| Crystal | Symmetry | Theory | Compression modulus [GPa] |
|---|---|---|---|
| Ge2Cs2F3 | C2/m | ML-r2SCAN+rVV10 | 21.7 |
| BaY8As4Rh7Au2 | P-6m2, #187 | ML-r2SCAN | 101 |
| Nb18GeWC16 | Im-3m, #229 | ML-r2SCAN | 288 |
| ZnSi2Sn3O11 | C2/m, #12 | ML-r2SCAN | 147 |
| BiLaCaSrTe6 | Pc, #7 | ML-r2SCAN | 35.0 |
| LuYTe2As2 | P-1, #2 | ML-r2SCAN | 55 |
| Nb12Sb7Te21 | R3m, #160 | ML-r2SCAN+rVV10 | 97 |
| Cr6UP4 | Pmmn, #59 | ML-r2SCAN | 103 |
| LaErS3 | Pnma | ML-r2SCAN+rVV10 | 81 |
| Ti3In | Fm-3m | ML-r2SCAN | 105 |
| Rh4Ir7Mg | P-6m2, #187 | ML-PBEsol | 309 |
| ScNb3As6O24 | R3, #146 | ML-r2SCAN+rVV10 | 46.9 |